Estimated by a model fitted to DFT

According to surrogate r²SCAN+rVV10, the titanium monosilicide (001)/rhenium(0001) interface has a work of separation of 4.25 J m⁻².